Surrogate-model predictions

ML-predicted r2SCAN+rVV10 predicts that antiferroelectric PbZrO3 (001) grown on chalcopyrite MgGeAs2 (001) has an interfacial work of separation of 1.04 J m-2.

ML-predicted r2SCAN+rVV10 gives α-Al (111) grown on monoclinic LuNbO4 (110) (remark: this method failed a lab check: work of separation) an interfacial work of separation of 0.97 J m-2.

ML-predicted r2SCAN+rVV10 predicts that simple cubic Po (100) grown on cubic RbI (100) (remark: this method failed a lab check: work of separation) has an interfacial work of separation of 0.31 J m-2.

ML-predicted r2SCAN+rVV10 gives cubic Yb (111) grown on trigonal AgScSe2 (10-10) (remark: this method failed a lab check: work of separation) an interfacial work of separation of 2.01 J m-2.

ML-predicted r2SCAN+rVV10 predicts that orthorhombic BaAg2 (011) grown on CrB-type NiB (010) has an interfacial work of separation of 1.8 J m-2.

ML-predicted r2SCAN+rVV10 gives P4/mmm Ba2Nb5O9(001) on C2/m Al2O3(100) (remark: this method failed a lab check: work of separation) an interfacial work of separation of 1.49 J m-2.

ML-predicted r2SCAN+rVV10 gives cubic YPt3 (110) grown on cubic NdB6 (111) an interfacial work of separation of 3.15 J m-2.

ML-predicted r2SCAN+rVV10 gives hexagonal close-packed Lu (10-10) grown on rhombohedral NaHoS2 (10-14) (remark: this method failed a lab check: work of separation) an interfacial work of separation of 1.5 J m-2.

ML-predicted r2SCAN+rVV10 gives hexagonal YGa2 (0001) grown on cubic Rb2PbCl6 (110) (remark: this method failed a lab check: work of separation) an interfacial work of separation of 3.29 J m-2.

ML-predicted r2SCAN+rVV10 predicts that Pnnm CuSe2(101) on P42/m PdS(101) (remark: this method failed a lab check: work of separation) has an interfacial work of separation of 0.75 J m-2.

ML-predicted r2SCAN+rVV10 gives P6/mmm NdGa2(0001) on I41/amd Sn(110) an interfacial work of separation of 2.09 J m-2.

ML-predicted r2SCAN+rVV10 predicts that P42/mnm RuO2(110) on Fm-3m GeTe(110) (remark: this method failed a lab check: work of separation) has an interfacial work of separation of 1.16 J m-2.

ML-predicted r2SCAN+rVV10 gives P63/mmc Pm(0001) on P63/mmc Be(0001) an interfacial work of separation of 2.74 J m-2.

ML-predicted r2SCAN+rVV10 predicts that the Au (111)–Si-ended 312 MAX-structured Ti3SiC2 (0001) interface (remark: this method has passed no lab check, and failed one on pairs that react) has an interfacial work of separation of 2.84 J m-2.

ML-predicted r2SCAN+rVV10 predicts that R-3m Pt3Te4(0001) on I4/mmm XeF2(101) (remark: this method failed a lab check: work of separation) has an interfacial work of separation of 0.21 J m-2.

ML-predicted r2SCAN+rVV10 predicts that orthorhombic CaTi2O4 (010) grown on fcc Cu (100) has an interfacial work of separation of 2.02 J m-2.

ML-predicted r2SCAN+rVV10 predicts that cubic HfRu (100) grown on hexagonal YSi2 (10-10) has an interfacial work of separation of 4.46 J m-2.

ML-predicted r2SCAN+rVV10 gives C49 ZrSi2 (010) grown on orthorhombic BiVO4 (010) (remark: this method failed a lab check: work of separation) an interfacial work of separation of 2.34 J m-2.

ML-predicted r2SCAN+rVV10 gives orthorhombic Sr3Sn2O7 (100) grown on half-Heusler LiAlSi (100) an interfacial work of separation of 2.07 J m-2.

ML-predicted r2SCAN+rVV10 gives Pnna BiNbO4(010) on Pnma LaRhO3(110) an interfacial work of separation of 1.34 J m-2.

ML-predicted r2SCAN+rVV10 predicts that hexagonal Be (10-11) grown on monoclinic NbTe2 (10-1) has an interfacial work of separation of 0.8 J m-2.

ML-predicted r2SCAN+rVV10 predicts that Cmcm TaB(001) on Pmmn Cu3Al(001) has an interfacial work of separation of 4.11 J m-2.

ML-predicted r2SCAN+rVV10 predicts that the Rh (111)–valentinite-structured Sb2O3 (100) interface (remark: this method failed a lab check: a work of adhesion's change between two substrates) has an interfacial work of separation of 0.8 J m-2.

ML-predicted r2SCAN+rVV10 gives tetragonal ScVO4 (101) grown on cubic GaP (110) an interfacial work of separation of 0.57 J m-2.